Estimates for ideal, clean interfaces

formula  method  remark  work of separation per unit area [J m⁻²]
orthorhombic BaPd(010)/tetragonal Ca4As2O(001) junction  surrogate r2SCAN+rVV10  this method failed a lab check: work of separation  0.98
cubic YH2(110)/tetragonal CuGaS2(110) junction  surrogate r2SCAN+rVV10  this method failed a lab check: work of separation  1.8
Fm-3m Pb(110) on Fd-3m ZnFe2O4(110)  surrogate r2SCAN+rVV10  this method failed a lab check: work of separation  1.16
hexagonal YB2(10-11)/cubic BaMoO3(111) junction  surrogate r2SCAN+rVV10  -  3.19
Pm-3m FeNi3(100) on P21212 Pd7Se4(010)  surrogate r2SCAN+rVV10  -  3.11
tetragonal CuBSe2(101)/tetragonal BaTiO3(110) junction  surrogate r2SCAN+rVV10  -  1.09
P4132 Nb3Al2C(100) on Pm-3n Mo3Si(110)  surrogate r2SCAN+rVV10  -  4.59
orthorhombic BaPdS2(110)/orthorhombic OsAs2(010) junction  surrogate r2SCAN+rVV10  -  0.77
trigonal HfTe2(0001)/hexagonal BaAl2O4(0001) junction  surrogate r2SCAN+rVV10  this method failed a lab check: work of separation  0.39
Pm-3m YPd3(100) on Fm-3m Li2S(111)  surrogate r2SCAN+rVV10  this method failed a lab check: work of separation  0.97
orthorhombic Pd7Se4(100)/tetragonal HfO2(100) junction  surrogate r2SCAN+rVV10  this method failed a lab check: work of separation  1.21
Im-3m Ta(100) on Cmcm ZrSi(010)  surrogate r2SCAN+rVV10  -  3.58